These calculated values have been blurred a little, so none is exact.

For the a-AlNdO3/4H-SiC interface (remark: a learned potential made the glass; 4f levels left out), approximate r²SCAN with hybrid band edges gives the valence-band edge of 4H-SiC above that of AlNdO3 as about 2.61 eV.
Approximate dielectric-dependent hybrid + SOC | KTa0.5Nb0.5O3/Sr0.5Ca0.5SnO3 on SrTiO3(001) | valence-band edge of KTa0.5Nb0.5O3 above that of Sr0.5Ca0.5SnO3 | about 0.54 eV
The barrier height ΦBn that approximate r²SCAN+rVV10 with HSE06 band edges assigns to the Pm-3m NdZn (110)/F-43m InP (110) contact (remark: this method failed a lab check: a barrier's change between two metals on one substrate; 4f levels left out) is about -0.04 eV.
As for migration of the bromine interstitial in ordered crystalline IGZO (q=+1), the barrier to migration in the [0 1 0] direction with approximate r2SCAN comes out at 0.93 eV.
Approximate r2SCAN E(Ga site, 2nd Al0.25Ga0.75N atomic layer) − E(main interface site) for a substitutional In impurity (Al or Ga site) at the Al0.25Ga0.75N/GaN(0001) interface (2.85×10¹⁴ per cm²): 0.0 eV.
At the approximate r2SCAN level, the E_bind (energy cost of separating the pair) for N_O^{3+} + V_Ga^{+} -> (N_O-V_Ga)^{4+} for a complex of a gallium-site vacancy and a substitutional nitrogen impurity at the oxygen site (V_Ga–N_O) in β-gallium oxide (C2/m, No. 12) (remark: N_O–v_Ga can rearrange into a lower defect; v_Ga(+1) can rearrange into a lower defect; the host may rearrange around v_Ga(+1); v_Ga can rearrange into a lower defect) is 6.9 eV.
In approximate r2SCAN, the energy of segregation to the interface from within In0.5Al0.5As associated with a substitutional Si impurity (Al or In site) at the In0.5Al0.5As/InP(001) interface (0.72×10¹⁴ per cm²) is about -0.19 eV.
Evaluating the grain boundary segregation free energy for osmium in palladium at 500 K with approximate r2SCAN gives about -0.44 eV.
We report the approximate r2SCAN unrelaxed work of adhesion for Sr3Hf on an a-SiO2 substrate (remark: a learned potential made the glass) as 3.6 J/m^2.
The approximate r2SCAN number for the interfacial segregation energy (Ge bulk reference) of substitutional B on the Ge site at the GaAs/Ge(001) interface (1.55×10¹⁴ per cm²) is -0.1 eV.
Within the approximate r²SCAN+rVV10 with HSE06 band edges approximation, the conduction-band edge of MoSeS above that of In2Se3-oct for a vertical MoSeS/In2Se3-oct heterostructure of monolayers takes the value about 0.81 eV.
For the arsenic dopant replacing silicon at site 4 of atomic plane 4 (coordinated by 4 Si) at the interface between silicon and amorphous Ti0.50Si0.50, sample 14, the segregation energy with respect to a bulk site at the approximate HSE06 (VASP, unrelaxed) level of theory is -0.19 eV.
System: B in Ta at 550 K; functional: approximate r2SCAN; grain boundary segregation free energy: -3.48 eV.
Approximate LDA (VASP, on a learned potential's structure, mesh ang: 48) predicts the E_seg per defect for the Cu Σ11(113) boundary containing one tight-site vacancy per 2-fold cell to be 0.10 eV.
Result for the interface between Ge and the Si(111) substrate, approximate r2SCAN level, conduction-band edge of Ge above that of Si: about 0.3 eV.
For reference, the approximate HSE06 energy of segregation to the interface from within Si0.5Ge0.5 for an interstitial Br atom at the Si0.5Ge0.5-on-Ge(001) interface (1.55×10¹⁴ per cm²) (remark: the alloy is an ordered stand-in) is -0.05 eV.
With exchange and correlation described by approximate r2SCAN, the E_seg per defect for a Σ19(116) grain boundary in W with Cl for its roomy atom is about -2.93 eV.
